Machine-learning estimates, not calculations

1. AuZn(100) grown on Bi<sub>3</sub>Se<sub>4</sub>(0001): surrogate r²SCAN+rVV10 work of separation 1.3 J/m²
2. CuSe<sub>2</sub>(010) grown on AgGaSe<sub>2</sub>(101): surrogate r²SCAN+rVV10 (remark: this method failed a lab check: work of separation) work of separation 0.3 J/m²
3. Pnma SrNbO3(100) on Pbcn CaNb2O6(100): surrogate r²SCAN+rVV10 (remark: this method failed a lab check: work of separation) work of separation 1.8 J/m²
4. Cmcm ScGe(111) on Fm-3m YSb(100): surrogate r²SCAN+rVV10 work of separation 1.3 J/m²
5. Sr<sub>2</sub>Si(001) grown on ZnO(10-10): surrogate r²SCAN+rVV10 work of separation 1.6 J/m²
6. Ru(0001) grown on cubic ZrO<sub>2</sub>(110): surrogate r²SCAN+rVV10 (remark: this method failed a lab check: work of separation) work of separation 1.7 J/m²
7. Ca(100) grown on TaB(111): surrogate r²SCAN+rVV10 work of separation 2.1 J/m²
8. CdCl<sub>2</sub>(0001) grown on Ca<sub>3</sub>GeO(121): surrogate r²SCAN+rVV10 work of separation 0.6 J/m²
9. YB<sub>2</sub>(11-20) grown on KBr(110): surrogate r²SCAN+rVV10 (remark: this method failed a lab check: work of separation) work of separation 0.6 J/m²
10. ErMg(100) grown on FeSn(0001): surrogate r²SCAN+rVV10 work of separation 2.9 J/m²
11. P6/mmm ZrB2(10-11) on I4/mcm Ta2Ni(110): surrogate r²SCAN+rVV10 work of separation 4.9 J/m²
12. fcc Co(111) grown on LaPb<sub>3</sub>(111): surrogate r²SCAN+rVV10 work of separation 2.5 J/m²
13. Pnma TlAgTe(100) on R-3m RbSmO2(10-14): surrogate r²SCAN+rVV10 work of separation 0.6 J/m²
14. Pd(110) grown on GdScO<sub>3</sub>(100): surrogate r²SCAN+rVV10 (remark: this method failed a lab check: work of separation) work of separation 2 J/m²
15. I4/mcm Hf2Ge(101) on P63/mmc Cr2AlC(10-10): surrogate r²SCAN+rVV10 work of separation 2.6 J/m²
16. Fd-3m LaRh2(110) on P63/mcm Hf5Si3(10-10): surrogate r²SCAN+rVV10 work of separation 5 J/m²
17. P4/mmm CoPt(101) on R3c Ag3AsS3(11-20): surrogate r²SCAN+rVV10 (remark: this method failed a lab check: work of separation) work of separation 1.7 J/m²
18. P213 PtAl(110) on P63/mmc PtSn(10-10): surrogate r²SCAN+rVV10 work of separation 2.5 J/m²
19. FeRh(110) grown on Mo<sub>2</sub>N(001): surrogate r²SCAN+rVV10 work of separation 3.6 J/m²
20. Pm-3m ScPt3(111) on P4/mbm Hf3Si2(110): surrogate r²SCAN+rVV10 work of separation 4.6 J/m²
21. Im-3m Fe(100) on Fm-3m Th(100): surrogate r²SCAN+rVV10 work of separation 3.6 J/m²
22. Bi<sub>2</sub>Al<sub>4</sub>O<sub>9</sub>(010) grown on CaPtF<sub>6</sub>(01-12): surrogate r²SCAN+rVV10 work of separation 0.2 J/m²
23. TiAl(101) grown on Pm(0001): surrogate r²SCAN+rVV10 work of separation 2.6 J/m²
24. MgAg(110) grown on Y<sub>3</sub>Ge<sub>4</sub>(001): surrogate r²SCAN+rVV10 work of separation 1.6 J/m²